Surrogate-model predictions for materials that may not exist (not first-principles results):

We ran ML-r2SCAN on Ba2Ti11O24 (space group Aea2) and found that its highest phonon frequency is 914 cm-1.
We ran ML-r2SCAN+rVV10 on V2SrO2Br8 (space group No. 2) and found that its highest phonon frequency is 961 cm-1.
We ran ML-r2SCAN on Ni3Sc2O6 (space group I4/mmm) and found that its highest phonon frequency is 688 cm-1.
When Zn2Ge3Se3S2 (space group No. 14) is calculated with ML-r2SCAN, the highest phonon frequency is 348 cm-1.
We ran ML-r2SCAN on BaGeZr3O9 (space group P21) and found that its highest phonon frequency is 835 cm-1.
When CaSr3Cs8H16 (space group No. 1) is calculated with ML-r2SCAN, the highest phonon frequency is 1106 cm-1.
We ran ML-r2SCAN+rVV10 on ScInTe3 (space group Pnma) and found that its highest phonon frequency is 255 cm-1.
When Ba3LuHfTiO9 (space group P63/mmc) is calculated with ML-r2SCAN, the highest phonon frequency is 811 cm-1.